ML estimates for known or invented materials (not first-principles results).

With ML-PBEsol with spin–orbit coupling, we obtain for Cr₅Bi₄Te (space group I4/m) an electrical resistivity at 300 K of 53 μΩ-cm.

With ML-r2SCAN, we obtain for Hf₃TiGe₄ (space group C2/m) an electrical resistivity at 300 K of 35.4 μΩ-cm.

Calculations on Sr₆Ir₂Ag (space group P3̄1m) with ML-r2SCAN yield an electrical resistivity at 300 K of 39.3 μΩ-cm.

With ML-PBEsol with spin–orbit coupling, we obtain for Sr6RhIr (space group C2/m) an electrical resistivity at 300 K of 33.6 μΩ-cm.

Calculations on Hf3Ge2O (space group C2/m) with ML-r2SCAN yield an electrical resistivity at 300 K of 60 μΩ-cm.

Calculations on Y₂TaZn₂Ge₂Mo₃ (space group P6₃/mmc) with ML-PBEsol with spin–orbit coupling yield an electrical resistivity at 300 K of 86 μΩ-cm.

Calculations on SmAg₂Zr₄ (space group Immm) with ML-r2SCAN yield an electrical resistivity at 300 K of 72 μΩ-cm.

Calculations on Fe₇Ga (space group Immm) with ML-PBEsol yield an electrical resistivity at 300 K of 19.0 μΩ-cm.

With ML-r2SCAN, we obtain for La₂Pt₈Sb (space group Amm2) an electrical resistivity at 300 K of 47 μΩ-cm.

With ML-r2SCAN, we obtain for HfZnCu₃WAu (space group Cm) an electrical resistivity at 300 K of 29.8 μΩ-cm.

With ML-r2SCAN, we obtain for Y₂Co₄GeBi₃N (space group Cmm2) an electrical resistivity at 300 K of 81 μΩ-cm.

Calculations on Al₂CuGa₅ (space group P4/mmm) with ML-r2SCAN yield an electrical resistivity at 300 K of 6.9 μΩ-cm.

With ML-PBEsol, we obtain for Mn₃Si₂NiBRh₃ (space group Pm) an electrical resistivity at 300 K of 57 μΩ-cm.

Calculations on Sc₂IrIn₈ (space group P4/mmm) with ML-r2SCAN yield an electrical resistivity at 300 K of 20.9 μΩ-cm.

With ML-r2SCAN, we obtain for Fe₃GaB (space group R3̄m) an electrical resistivity at 300 K of 57 μΩ-cm.

With ML-r2SCAN, we obtain for Y₄SiGeTe₃Se (space group R3̄m) an electrical resistivity at 300 K of 61 μΩ-cm.